Rough figures, taken from calculations and perturbed at random

{"compound": "O3 Sc2", "space_group": "Ia-3, #206", "system": "vacancy-mediated nitrogen diffusion on the oxygen sublattice, bixbyite, charge state -1", "method": "approximate hybrid DFT (HSE06)", "migration barrier for 3D percolation [eV]": 3.21}
{"compound": "In2 O3", "space_group": "Ia-3, #206", "system": "lanthanum diffusing interstitially, bixbyite, charge state +3", "method": "approximate hybrid DFT (HSE06)", "migration barrier for 3D percolation [eV]": 2.07}
{"compound": "Al1 La1 O3", "space_group": "R-3c, #167", "system": "boron diffusing interstitially, rhombohedral, charge state +3", "method": "approximate DFT (r2SCAN)", "ΔE_m for migration in the (0 0 1) plane [eV]": 1.36}
{"compound": "Al2 O3", "space_group": "C2/m, #12", "system": "hafnium diffusing interstitially, θ-phase, charge state +4", "method": "approximate DFT (r2SCAN)", "remark": "The lowest form distorts the whole of the smaller supercell, so paths through it had only the larger one's lighter search; In r2SCAN a form with the displaced host atom further from the guest, or the host further rearranged, lies up to 0.3 eV below the lowest compact form", "migration barrier E_m in the [0 1 0] direction [eV]": 2.05}
{"compound": "Be1 O1", "space_group": "P63mc, #186", "system": "boron diffusing interstitially, wurtzite, charge state +3", "method": "approximate hybrid DFT (HSE06)", "remark": "r2SCAN's barrier changed by +0.32 eV from the smaller supercell to the larger, so it may not be converged in the cell's size", "migration barrier for 3D percolation [eV]": 1.74}
{"compound": "WS2", "space_group": "P63/mmc", "system": "Mg migration by the interstitial mechanism, bulk 2H, charge +2", "method": "approximate DFT (r2SCAN)", "ΔE_m for migration in the (0 0 1) plane [eV]": 0.92}
{"compound": "B1 N1", "space_group": "F-43m, #216", "system": "zinc diffusing interstitially, zinc-blende, charge state +2", "method": "approximate DFT (r2SCAN)", "migration barrier for 3D percolation [eV]": 1.59}
{"compound": "As1 B1", "space_group": "F-43m, #216", "system": "zinc diffusing interstitially, zinc-blende, charge state +2", "method": "approximate hybrid DFT (HSE06)", "migration barrier for 3D percolation [eV]": 1.6}
{"compound": "SnO2", "space_group": "P42/mnm", "system": "W migration by the interstitial mechanism, rutile, charge +6", "method": "approximate DFT (r2SCAN)", "remark": "r2SCAN's barrier changed by -0.32 eV from the smaller supercell to the larger, so it may not be converged in the cell's size; In r2SCAN another form that isn't compact lies up to 0.2 eV below the one that the barrier counts from; The lowest form's or the saddle's largest moves, in the smaller cell and then in HSE06, add up to over 0.8 Å, so HSE06's value is less sure", "ΔE_m for migration in the (0 0 1) plane [eV]": 1.61}
{"compound": "Ca1 F2", "space_group": "Fm-3m, #225", "system": "germanium diffusing interstitially, fluorite-type, charge state 0", "method": "approximate hybrid DFT (HSE06)", "migration barrier for 3D percolation [eV]": 1.14}
{"compound": "Ge", "space_group": "Fd-3m", "system": "C migration by the vacancy mechanism, diamond-cubic, on Ge's site, paired with a vacancy of Ge, charge 0", "method": "approximate DFT (r2SCAN)", "remark": "The final single points moved r2SCAN's barrier by -0.16 eV, so it depends on the k-points, or on which electronic state a run finds; At the lowest form or the saddle a carrier is only weakly bound, and spreads over much of the supercell", "migration barrier for 3D percolation [eV]": 1.75}
{"compound": "Ga1 Sb1", "space_group": "F-43m, #216", "system": "argon diffusing interstitially, zinc-blende, charge state 0", "method": "approximate DFT (r2SCAN)", "migration barrier for 3D percolation [eV]": 1.71}
{"compound": "Cd1 Te1", "space_group": "F-43m, #216", "system": "cobalt diffusing interstitially, zinc-blende, charge state +1, unpaired electrons: 2", "method": "approximate DFT (r2SCAN)", "remark": "The search reached its limit of time before it had tried every likely hop, so a lower path is likelier than usual", "migration barrier for 3D percolation [eV]": 0.53}
{"compound": "In1 P1", "space_group": "F-43m, #216", "system": "vacancy-mediated titanium diffusion on the indium sublattice, zinc-blende, charge state -2", "method": "approximate hybrid DFT (HSE06)", "migration barrier for 3D percolation [eV]": 1.63}
{"compound": "N2 O1 Si2", "space_group": "Cmc21, #36", "system": "chromium diffusing interstitially, orthorhombic, charge state +1, unpaired electrons: 5", "method": "approximate hybrid DFT (HSE06)", "migration barrier E_m in the [0 0 1] direction [eV]": 0.22}
{"compound": "Ru", "space_group": "P63/mmc", "system": "Nb migration by the vacancy mechanism, hcp, on Ru's site, paired with a vacancy of Ru", "method": "approximate DFT (r2SCAN)", "migration barrier for 3D percolation [eV]": 2.52}
{"compound": "Ge1 O2", "space_group": "P3121, #152", "system": "indium diffusing interstitially, α-quartz, charge state +3", "method": "approximate DFT (r2SCAN)", "migration barrier E_m in the [0 0 1] direction [eV]": 0.59}
{"compound": "MgO", "space_group": "Fm-3m", "system": "C migration by the vacancy mechanism, rock-salt, on O's site, paired with a vacancy of O, charge 0, unpaired electrons: 2", "method": "approximate hybrid DFT (HSE06)", "remark": "If the spin changes on the way, to 0 unpaired electrons, the barrier in r2SCAN could be as low as 3.45 eV; If the spin changes on the way, to 0 unpaired electrons, the barrier in HSE06 could be as low as 3.22 eV", "migration barrier for 3D percolation [eV]": 3.89}
{"compound": "N1 Ta1", "space_group": "P-6m2, #187", "system": "helium diffusing interstitially, WC-type", "method": "approximate DFT (r2SCAN)", "migration barrier E_m in the [0 0 1] direction [eV]": 1.85}